Estimates for ideal, clean interfaces

compound  functional  remark  work of separation (WoS) [J/m^2]
Pm-3m NbIr3(110) on I-42m Cu2ZnGeSe4(001)  ML-r2SCAN+rVV10  this method failed a lab check: work of separation  2.4
LiCoO2 (0001) (R-3m) with a CaO (100) (Fm-3m) overlayer  ML-r2SCAN+rVV10  -  1.5
CeO2 (111) (Fm-3m) with a LaSn3 (111) (Pm-3m) overlayer  ML-r2SCAN+rVV10  this method failed a lab check: work of separation  1.2
SrSn (111) (Cmcm) with a LaRh2 (110) (Fd-3m) overlayer  ML-r2SCAN+rVV10  -  2.1
Imm2 Cu2GeTe3(010) on Pbam Y4C5(110)  ML-r2SCAN+rVV10  -  1.3
BeO (10-10) (P63mc) with a Cu3Al (100) (Pmmn) overlayer  ML-r2SCAN+rVV10  this method failed a lab check: work of separation  1.1
P6/mmm YSi2(11-20) on Pbam Ru5Si3(010)  ML-r2SCAN+rVV10  -  3.4
RbNdS2 (10-14) (R-3m) with an Ag (110) (Fm-3m) overlayer  ML-r2SCAN+rVV10  this method failed a lab check: work of separation  0.8
Cmcm ScGe(010) on Im-3m W(110)  ML-r2SCAN+rVV10  -  3.2
La2SiO5 (010) (P21/c) with a Ru (0001) (P63/mmc) overlayer  ML-r2SCAN+rVV10  this method failed a lab check: work of separation  1
YN (100) (Fm-3m) with a Ti5Si4 (101) (P41212) overlayer  ML-r2SCAN+rVV10  this method failed a lab check: work of separation  1.5
C2/c Ta2O5(100) on P63/mmc Na3P(0001)  ML-r2SCAN+rVV10  -  0.8
SrGa2Te4 (010) (Cccm) with a Nb5Se4 (110) (I4/m) overlayer  ML-r2SCAN+rVV10  this method failed a lab check: work of separation  0.4
Fm-3m CoSi2(110) on Pm-3m PrCd(111)  ML-r2SCAN+rVV10  -  2.7
P213 RhSi(111) on Fm-3m Co2FeAl(111)  ML-r2SCAN+rVV10  -  4.9
SrMg2N2 (10-11) (P-3m1) with a Ta3B2 (100) (P4/mbm) overlayer  ML-r2SCAN+rVV10  this method failed a lab check: work of separation  2.2